Predictions of a model fitted to DFT for materials that may not exist (not simulated directly).

Crystal	Space group	Case	Theory	Remark	Result
BaCu2B2S6	P-1	-	ML-r²SCAN	-	shear modulus of elasticity 13.2 GPa
(100) Sr2GdOsO6 surface	C2/m, no. 12	-	ML-RPBE	-	H adsorption energy (RPBE) -0.57 eV
Bi(0001)/Y2Si2O7(111) interface	-	-	ML-r²SCAN+rVV10 with HSE06 band edges	-	n-SBH 3.00 eV
Sr3Ag8Ge3	Immm, no. 71	-	ML-r²SCAN	-	predicted energy band gap 0.00 eV
Ca10V6O25	P-3, no. 147	carriers: electrons	ML-HSE06 with spin-orbit coupling where it matters, over all directions	-	electron effective mass 14.0 m_0
(11-20) Be3TaBO7 surface	R3m, no. 160	-	ML-r²SCAN	-	surface formation energy 1.35 J/m^2
PdMnIn4S8	R3m, no. 160	-	ML-r²SCAN	-	formation enthalpy -0.75 eV per atom
Ti(0001)/single-layer BiOCl junction	-	-	ML-r²SCAN+rVV10 with HSE06 band edges	this method failed a lab check	n-SBH 0.70 eV
(100) Sc3Ni4As4 surface	Immm, no. 71	-	ML-r²SCAN	-	work function 4.26 eV
Ge3Sb4	P63/m	-	ML-r²SCAN	-	high-frequency relative permittivity 20.9
monolayer α-In2Se3 (octahedral In down) on Mo(111)	-	-	ML-r²SCAN+rVV10 with HSE06 band edges	this method failed a lab check	n-SBH -0.11 eV
Sr2Ge3O8	P-3	Al on Ge's site	ML-r²SCAN with HSE06 band edges	further charges may be stable	acceptor ionization energy (0/−) 1.52 eV